Estimated by a model fitted to DFT

ML-predicted HSE06 predicts that the Ca_In substitutional defect with interstitial Cr as its nearest neighbour in c-In2O3 has a charge-conserving binding energy for Ca_In(0) + Cr_i(+3) → Ca_In–Cr_i(+3) of 1.14 eV. ML-estimated HSE06 gives C occupying one B site next to one P atom in place of a host B atom in h-BN a binding energy (positive if they attract) (C_B(+1) + P_B(0) → C_B–P_B(+1)) of 0.7 eV. ML-predicted HSE06 predicts that a complex of a W atom occupying a Hf site and an extra, interstitial C atom in monoclinic HfO2 has a binding energy with the Fermi level at the host's own trapped hole's level of -1.64 eV. ML-estimated HSE06 predicts that Be in place of one Ga atom next to a missing In atom in InGaZnO4 (P2/m) (an ordered alloy) has an energy gain upon Be_Ga(0) + v_In(0) → Be_Ga–v_In(0) of 0.7 eV. ML-HSE predicts that vanadium in an interstitial position paired with a substitutional Cl dopant in diamond (carbon) has a binding energy (positive if they attract) (Cl_C(0) + vanadium_i(0) → Cl_C–vanadium_i(0)) of 4.79 eV. surrogate HSE06 predicts that the Sn_Zr substitutional defect as a nearest neighbour of substitutional Si on the Zr site in monoclinic ZrO2 (P21/c) has a E_B (neutral) of 0.31 eV. ML-HSE06 gives iodine replacing a phosphorus atom beside aluminum replacing a gallium atom in zinc-blende GaP (F-43m) a binding energy (Fermi level at mid-gap) of 0.06 eV. estimated HSE06 gives F on S's site next to interstitial K in sphalerite (ZnS) an energy gain upon F_S(-1) + K_i(+1) → F_S–K_i(0) of 1.2 eV. ML-HSE06 predicts that a single Na interstitial and the Cr_i defect on neighbouring sites in bixbyite Sc2O3 has a binding energy of the pair in charge state +1 of 0.26 eV. ML-HSE06 predicts that substitutional Y on the Ti sublattice beside Fe substituting for Ti in rutile TiO2 has a charge-neutral pair binding energy of 0.54 eV. ML-predicted HSE06 predicts that Ag at a site normally held by Si in the first coordination shell of Cd on the C sublattice in 4H-SiC has a Fermi-level-dependent binding energy at the valence band's top of 1.91 eV. estimated HSE06 gives a complex of Zn occupying one Si site and the O_i defect at nearest-neighbour separation in α-quartz SiO2 (P3221) a pair binding energy (Zn_Si(-2) + O_i(-2) → Zn_Si–O_i(-4)) of -2.33 eV. ML-predicted HSE06 predicts that a complex of N substituting for P and the V_P defect at nearest-neighbour separation in ZB InP has a binding energy of the +1 complex of 0.14 eV. ML-HSE06 predicts that a complex of a Ge atom occupying a Zn site and a Se_O substitution in zincite (ZnO) has a E_B (neutral) of 0.25 eV. ML-HSE06 predicts that Na on Al's site next to Re on Al's site in theta-Al2O3 has a charge-conserving binding energy for Na_Al(-2) + Re_Al(+1) → Na_Al–Re_Al(-1) of 1.2 eV. ML-estimated HSE06 gives Nb on Mg's site next to interstitial Cu in periclase (MgO) a binding energy with pair and constituents neutral of 1.22 eV. ML-HSE06 gives the 1NN complex of one Br atom in place of a host N atom with the P-on-N substitution in wurtzite GaN a neutral complex dissociation energy of 0.13 eV. ML-predicted HSE06 gives interstitial Mn next to interstitial Na in Si-I a binding energy (positive if they attract) (Mn_i(0) + Na_i(+1) + e⁻ → Mn_i–Na_i(0)) of 0.35 eV. ML-predicted HSE06 predicts that In substituting for W beside Fe at a W site in bulk 2H-WS2 has a stabilization energy of the pair in Fe_W(0) + In_W(-2) → Fe_W–In_W(-2) of -0.02 eV. surrogate HSE06 gives the S_O-Zn_Sn complex in rutile SnO2 (P42/mnm) a binding energy (positive if they attract) (S_O(+6) + Zn_Sn(0) → S_O–Zn_Sn(+6)) of 4.5 eV. estimated HSE06 predicts that the Ga_O substitutional defect paired with S occupying one O site at nearest-neighbour distance in alpha-quartz GeO2 has a binding energy of the pair in charge state -1 of 0.82 eV. surrogate HSE06 gives C on the As site next to substitutional Sr on the Ga sublattice in In0.5Ga0.5As, with In and Ga in alternate (001) planes (the real alloy is mostly random) a binding energy (positive if they attract) (C_As(-1) + Sr_Ga(0) → C_As–Sr_Ga(-1)) of 0.54 eV. surrogate HSE06 gives a nearest-neighbor pair of a Zn_Ga substitution and an In_Ga substitution in β-Ga2O3 a binding energy (positive if they attract) (Fermi level at mid-gap) of 0.02 eV. ML-predicted HSE06 gives P on Ge's site next to interstitial Li in germanium a binding energy in the neutral charge state of 0.02 eV.